Approximate values: calculated results with some random noise added.

Question: For the cubic LaCd(100)/tetragonal FeGa3(001) interface (remark: this method failed a lab check: a barrier's change between two metals on one substrate), what is the Schottky barrier Φn in approximate r²SCAN+rVV10 with HSE06 band edges? Answer: about 0.30 eV.
In approximate r²SCAN+rVV10, the energy per unit area to separate the interface into unrelaxed slabs associated with 1L α-In2Se3 (tetrahedral In down) supported on Bi(01-12) is about 0.05 J m⁻².
Estimated (+2/+1) CTL above the VBM for a substitutional lanthanum impurity at the zirconium site paired with an oxygen monovacancy in monoclinic O2Zr (approximate PBE0): about 0.59 eV.
Our approximate HSE06 + SOC estimate of the valence-band edge of the first layer above that of the second layer for GaAs/Al0.875Ga0.125As0.9375P0.0625 on a (001) GaAs substrate is 0.80 eV.
Next is C in place of Ge or Si at the interface of Si0.5Ge0.5 on Si(111) (1.95×10¹⁴ per cm²) (remark: the alloy is an ordered stand-in), where approximate r2SCAN meta-GGA puts the solute segregation energy ΔE_seg referenced to a bulk-like site in Si at -0.12 eV.
For the (-2/-3) CTL below the CBM for a substitutional fluorine impurity at the oxygen site paired with a substitutional fluorine impurity at the oxygen site in wurtzite BeO (P63mc) (remark: F_O–F_O(-3) may not be converged), the approximate HSE06 hybrid DFT value is 1.11 eV.
For Cl as an interstitial at the interface of Al0.5Ga0.5As on GaAs(001) (1.56×10¹⁴ per cm²), we find the approximate r2SCAN meta-GGA shift of the VBO and CBO (Al0.5Ga0.5As − GaAs) to be 0.06 eV.
Approximate HSE06 hybrid DFT puts the dopant energy on the Ga sublattice deep inside GaAs, relative to the primary interface site for Sc in place of Al or Ga at the interface of AlAs on GaAs(001) (1.56×10¹⁴ per cm²) at about 0.08 eV.
The upper bound for the barrier height of long-range 3-D migration obtained with approximate r2SCAN meta-GGA for copper interstitial migration in O2Sn (P42/mnm, rutile, q = +1) is about 1.71 eV.
We consider TiNBr on GaTe (remark: unreliable, as it has next to no gap; this method failed a lab check: barrier for holes), for which the approximate r²SCAN+rVV10 with HSE06 band edges valence-band edge of the bottom layer above that of the top layer is about 1.7 eV.
Within approximate HSE06 hybrid DFT, the (0/-1) CTL below the CBM for a substitutional lithium impurity at the gallium site paired with a substitutional zinc impurity at the gallium site in β-Ga2O3 (C2/m) comes to about 2.9 eV.
Within approximate r2SCAN meta-GGA, the work per unit area to separate the interface without relaxation for crystalline MoTiN2 on amorphous Al2O3 with 2 O/nm² between them (remark: a learned potential made the glass) comes to about 2.62 J m⁻².
Using approximate r2SCAN meta-GGA, we find that the Eb (positive if bound) for (S_As-V_Ga)^-1 from S_As^+1 + V_Ga^-2 for a substitutional sulfur impurity at the arsenic site paired with a gallium monovacancy in ZB AsGa (remark: v_Ga can rearrange into a lower defect) is 1.20 eV.
Estimated E(Ge site, interior of Ge) − E(main interface site) for Si0.5Ge0.5 on Ge(001) with a substitutional Ga impurity (Ge or Si site) at the interface (1.55×10¹⁴ cm⁻²) (remark: the alloy is an ordered stand-in) (approximate r2SCAN meta-GGA): 0.0 eV.
For As for Si in plane 1 (site 4, with 1 Ni and 4 Si as neighbours) at a contact of amorphous Ni0.50Si0.50 on Si, sample 3, the approximate HSE06 + SOC electron barrier height shift is -0.5 eV.
